NaGaF4 [P3121] was studied in ML-r²SCAN, where its electron effective mass equals 0.6 m_e. Nb substituting for Zr (Nb_Zr) in Bi2ZnZrO6 [R3] was studied in ML-HSE (remark: further charges may be stable), where its transition level above valence band (+1/0) equals 3.3 eV. the a-Al2O3/largely disordered Al3Cd interface, with 4.5 interfacial O atoms per nm² was studied in ML-r²SCAN (remark: a learned potential made the glass), where its unrelaxed work of separation equals 2.7 J/m². Mg2O(AsO4) [P-1] was studied in ML-HSE, where its estimated band gap equals 4.7 eV. Within ML-r²SCAN, the (001) surface of Ag2TlAlS2Se2 [Pc] is found to have a surface energy of 0.3 J/m2. Within ML-r2SCAN+rVV10 with HSE06 band edges, monolayer WSi2N4 on CoSi2(110) (remark: this method failed a lab check) is found to have an electron barrier of 1.8 eV. Sr8Ge3N2F2 [Cc] was studied in ML-HSE, where its estimated band gap equals 0.7 eV. Within ML-r2SCAN+rVV10, the (001) facet of GeNb2Se4 [C2/m] is found to have a work function of 4.7 eV.